Neural-network predictions for materials that may not exist (not simulated directly).

ML-r²SCAN gives PtPd2Sn4 (I41/amd) a Debye temperature (ΘD) of 225 K.